Output of a DFT surrogate for materials that may not exist (not first-principles results):

Within ML-DFT (r2SCAN), Pr₂Zr₂O₇ (Fd-3m, cubic) is found to have an effective mass of a hole (m*_h) of 1.68 m₀. Within ML-DFT (r2SCAN), Si₃Sb₄AlSe₁₂S₈ (Cm, monoclinic) is found to have an optical dielectric constant calculated with r2SCAN of 6.99. Within ML-r2SCAN+rVV10, SiAlOxNy glass (Si:Al = 67:33, O:N = 43:57) (remark: a learned potential made the glass) is found to have a per-atom formation energy of -1.89 eV/atom. Within ML-r2SCAN+rVV10, Ag₃InGa₈Se₁₄ (Cm, monoclinic) (at 300 K) is found to have a lattice contribution to thermal conductivity in the isotopically pure limit of 0.57 W/mK. Within ML-r2SCAN+rVV10, the (110) surface of RhV₃Te₈ (C2/m, monoclinic) is found to have an E_surf of 0.38 J m⁻². Within ML-DFT (r2SCAN), Al₀.₅₆Mg₀.₃₅Si₀.₀₉O₁.₃₇ glass (remark: a learned potential made the glass) is found to have a static dielectric constant ε_0 of 8.4. Within ML-hybrid DFT (HSE06), GeSi₂S₆ (C2/c, monoclinic) is found to have an electronic dielectric constant of 5.12. Within ML-r2SCAN+rVV10, La₅Sn₂NTe (P4/mmm, tetragonal) is found to have an E_f of -1.23 eV/atom. Si₀.₇₈Sr₀.₁₆B₀.₀₆O₁.₈₁ glass was studied in ML-r2SCAN+rVV10 (remark: a learned potential made the glass), where its per-atom formation energy equals -3.01 eV/atom. Within ML-r2SCAN+rVV10 with HSE06 band edges, PbI₂(0001) (P6₃mc) [4H polytype] deposited on RbI(100) (Fm-3m) is found to have a VBO (film relative to the substrate) of -0.49 eV. Within ML-r2SCAN+rVV10, the (010) surface of AgIn₂SbTe₂ (Cc, monoclinic) is found to have an ionization energy of 5.01 eV. The (113) surface of Pt5GaSi (P4/mmm) was studied in ML-DFT (r2SCAN), where its E_surf equals 1.79 J m⁻². BAlOxNy glass (B:Al = 54:46, O:N = 40:60) was studied in ML-r2SCAN+rVV10 (remark: a learned potential made the glass), where its density equals 2.63 g/cm^3. Li₂HgAs₄Se₁₂ (P-1, triclinic) was studied in ML-DFT (r2SCAN), where its electron effective mass equals 0.88 m₀. single-layer ZrNCl in contact with Pb(111) was studied in ML-r2SCAN+rVV10 with HSE06 band edges (remark: this method failed a lab check), where its Schottky barrier height for electrons equals 0.14 eV. K on a H-terminated diamond(100) substrate was studied in ML-DFT (r2SCAN), where its γ_int equals 0.61 J m⁻². amorphous Hf74Al21Zr5 oxide was studied in ML-r2SCAN+rVV10 (remark: a learned potential made the glass), where its density equals 8.31 g/cm^3. Within ML-DFT (r2SCAN), TiCoNi2 (Cmcm) is found to have a rigidity modulus of 98 GPa. Within ML-DFT (r2SCAN), Ca₃Co₂CuIn₃ (P-62m, hexagonal) is found to have a rigidity modulus of 30.4 GPa. Within ML-DFT (r2SCAN), ZnGaN₂ (R3m, rhombohedral) is found to have a rigidity modulus of 64 GPa. HfC on a Ge(100) substrate was studied in ML-r2SCAN with HSE06 band edges (remark: this method failed a lab check), where its Schottky barrier height for electrons equals 0.46 eV. Ag3ZnO2 (P-4m2) was studied in ML-r2SCAN+rVV10, where its E_f equals -0.53 eV/atom. Nb(S₂)(P₂S₆) (Cmce, orthorhombic) was studied in ML-hybrid DFT (HSE06), where its estimated VBM–CBM gap equals 2.30 eV. Within an ML model of a dielectric-dependent hybrid+SOC, Ba₀.₅Pb₀.₅Zr₀.₂₅Ti₀.₇₅O₃/Sr₀.₅Pb₀.₅ZrO₃, coherently strained to (001)-oriented SrTiO₃ (remark: this method failed a lab check) is found to have a CBO (second layer relative to the first layer) of 1.62 eV.